Estimates for ideal, clean interfaces

* bismuth oxyselenide (112)/GaO2H(100) interface: ML-estimated r2SCAN+rVV10 interfacial work of separation 0.38 J/m^2
* titanium trialuminide (112)/Fe3Al2Si4(010) interface: ML-estimated r2SCAN+rVV10 interfacial work of separation 2.69 J/m^2
* LiGa(110)/HgIn(10-14) interface: ML-estimated r2SCAN+rVV10 interfacial work of separation 1.31 J/m^2
* rhenium(10-11)/Sb2Te(0001) interface: ML-estimated r2SCAN+rVV10 interfacial work of separation 2.25 J/m^2
* terbium nitride (100)/magnesium selenide (100) interface: ML-estimated r2SCAN+rVV10 interfacial work of separation 0.66 J/m^2
* lead telluride (111)/PrSF(001) interface: ML-estimated r2SCAN+rVV10 interfacial work of separation 0.33 J/m^2
* Fd-3m CoCr2O4(110) on Pbam Bi2Al4O9(100): ML-estimated r2SCAN+rVV10 interfacial work of separation 1.54 J/m^2
* iron(110)/olivine-structured beryllium aluminate (100) stack: ML-estimated r2SCAN+rVV10 (remark: this method failed a lab check: a work of adhesion's change between two substrates) interfacial work of separation 1.76 J/m^2
* magnesium indium sulfide (100)/cubic zinc sulfide (100) interface: ML-estimated r2SCAN+rVV10 interfacial work of separation 1.77 J/m^2
* platinum manganese (101)/tetragonal lead titanate (100) interface: ML-estimated r2SCAN+rVV10 (remark: this method failed a lab check: work of separation) interfacial work of separation 1.48 J/m^2
* strontium(001)/Ca-terminated orthorhombic perovskite-structured calcium titanate (010) stack: ML-estimated r2SCAN+rVV10 (remark: this method failed a lab check: a work of adhesion's change between two substrates) interfacial work of separation 0.72 J/m^2
* P4/nmm LaSF(001) on P212121 KAs(001): ML-estimated r2SCAN+rVV10 interfacial work of separation 0.42 J/m^2
* tetragonal zirconia(001)/NaHoS2(10-14) interface: ML-estimated r2SCAN+rVV10 interfacial work of separation 0.69 J/m^2
* Pnma CoB(210) on Cmcm HfSi2(010): ML-estimated r2SCAN+rVV10 interfacial work of separation 4 J/m^2
* strontium molybdate (112)/lanthanum hafnate (110) interface: ML-estimated r2SCAN+rVV10 interfacial work of separation 0.78 J/m^2
* Ba4Ta2O9(10-12)/calcium telluride (100) interface: ML-estimated r2SCAN+rVV10 interfacial work of separation 0.69 J/m^2
* ZrRu(100)/hafnium disilicide (001) interface: ML-estimated r2SCAN+rVV10 interfacial work of separation 4.55 J/m^2
* I4/mmm La2BiO2(103) on Fm-3m Ca(100): ML-estimated r2SCAN+rVV10 interfacial work of separation 1.27 J/m^2
* tantalum diboride (0001)/neodymium(0001) interface: ML-estimated r2SCAN+rVV10 interfacial work of separation 4.18 J/m^2
* K2MgH4(001)/BST50(110) [perovskite (100)] interface: ML-estimated r2SCAN+rVV10 interfacial work of separation 1.71 J/m^2
* Im-3m Mo(110) on I4/mcm SrS2(112): ML-estimated r2SCAN+rVV10 (remark: this method failed a lab check: work of separation) interfacial work of separation 2.96 J/m^2
* nickel(100)/calcium tungstate (001) interface: ML-estimated r2SCAN+rVV10 (remark: this method failed a lab check: work of separation) interfacial work of separation 1.21 J/m^2
* thallium(0001)/zirconia(001) (baddeleyite type) stack: ML-estimated r2SCAN+rVV10 (remark: this method failed a lab check: a work of adhesion's change between two substrates) interfacial work of separation 0.49 J/m^2
* niobium gallium carbide (0001)/trigonal silicon nitride (10-10) interface: ML-estimated r2SCAN+rVV10 (remark: this method failed a lab check: work of separation) interfacial work of separation 3.57 J/m^2
* YbIn(111)/magnesium stannide (111) interface: ML-estimated r2SCAN+rVV10 (remark: this method failed a lab check: work of separation) interfacial work of separation 1.32 J/m^2
* PdCu3(111)/Ba3Nb2O8(0001) interface: ML-estimated r2SCAN+rVV10 (remark: this method failed a lab check: work of separation) interfacial work of separation 0.48 J/m^2
* TaNi3(001)/praseodymium niobate (22-1) interface: ML-estimated r2SCAN+rVV10 (remark: this method failed a lab check: work of separation) interfacial work of separation 1.7 J/m^2
* copper(111)/rock salt-structured niobium carbide (001) stack: ML-estimated r2SCAN+rVV10 (remark: this method has passed no lab check, and failed one on pairs that react) interfacial work of separation 2.39 J/m^2
* dihafnium silicide (211)/Hf2Ge(211) interface: ML-estimated r2SCAN+rVV10 interfacial work of separation 3.9 J/m^2
* lead(111)/lithium niobate-structured lithium tantalate (11−20) stack: ML-estimated r2SCAN+rVV10 (remark: this method failed a lab check: a work of adhesion's change between two substrates) interfacial work of separation 0.43 J/m^2
* titanium disilicide (010) [Fddd]/zinc selenide (100) interface: ML-estimated r2SCAN+rVV10 (remark: this method failed a lab check: work of separation) interfacial work of separation 1.01 J/m^2
* Ba3As2O8(01-12)/gadolinium orthogallate (001) interface: ML-estimated r2SCAN+rVV10 interfacial work of separation 1.62 J/m^2